YPt2Ni2 (space group C2/m) | ML-r²SCAN | imaginary part of the interband dielectric function at 3 eV: 13
Mn$_3$Rh$_3$S$_8$ (space group R-3m) | ML-r²SCAN | imaginary part of the interband dielectric function at 3 eV: 11
Fe$_2$In$_3$Nb$_{10}$Ta$_7$ (space group P-4m2) | ML-r²SCAN | imaginary part of the interband dielectric function at 3 eV: 18
Zn$_3$RhCo (space group Cm) | ML-r²SCAN | imaginary part of the interband dielectric function at 3 eV: 12
Nb$_2$HfP (space group Cmcm) | ML-r²SCAN | imaginary part of the interband dielectric function at 3 eV: 17
Tl$_3$BaS$_3$ (space group P6$_3$/m) | ML-r²SCAN+rVV10 | imaginary part of the interband dielectric function at 3 eV: 4.7
RhRuNi$_4$In$_4$Zn$_{10}$ (space group P4/mmm) | ML-r²SCAN | imaginary part of the interband dielectric function at 3 eV: 14
VPd$_3$Se$_4$ (space group P-43m) | ML-r²SCAN+rVV10 | imaginary part of the interband dielectric function at 3 eV: 7.5
BaCaAl2B4 (space group P4mm) | ML-r²SCAN | imaginary part of the interband dielectric function at 3 eV: 9
Sn3AsTeP (space group P21/m) | ML-r²SCAN+rVV10 | imaginary part of the interband dielectric function at 3 eV: 18
V6Sn2C (space group Fm-3m) | ML-r²SCAN | imaginary part of the interband dielectric function at 3 eV: 16
LiVFe$_2$ (space group P4/mmm) | ML-r²SCAN | imaginary part of the interband dielectric function at 3 eV: 19
BaZr2Zn3 (space group P1) | ML-r²SCAN | imaginary part of the interband dielectric function at 3 eV: 12
ZnIr$_2$Ti (space group P4/mmm) | ML-r²SCAN | imaginary part of the interband dielectric function at 3 eV: 27
Pd$_2$Co$_2$Li$_2$Ba (space group P6$_3$/mmc) | ML-r²SCAN | imaginary part of the interband dielectric function at 3 eV: 10
Cu$_9$Ag$_2$La (space group I4$_1$/amd) | ML-r²SCAN | imaginary part of the interband dielectric function at 3 eV: 10
AlNiHf (space group Pnma) | ML-r²SCAN | imaginary part of the interband dielectric function at 3 eV: 13
Ga$_3$Sr$_8$As$_2$ (space group Cmmm) | ML-r²SCAN | imaginary part of the interband dielectric function at 3 eV: 8
PdAuBa$_2$ (space group I-4) | ML-r²SCAN | imaginary part of the interband dielectric function at 3 eV: 8
Sn$_6$Fe$_4$Sc (space group I-42m) | ML-r²SCAN | imaginary part of the interband dielectric function at 3 eV: 20
Ga$_2$Ag$_3$Sm$_2$ (space group Cmcm) | ML-r²SCAN | imaginary part of the interband dielectric function at 3 eV: 10
AuSc$_2$ (space group Pnma) | ML-r²SCAN | imaginary part of the interband dielectric function at 3 eV: 11
Ti$_2$Pd$_2$Cu$_2$GeAl (space group P-4m2) | ML-r²SCAN | imaginary part of the interband dielectric function at 3 eV: 14
Ag3Bi3Ga2 (space group C2/m) | ML-r²SCAN | imaginary part of the interband dielectric function at 3 eV: 14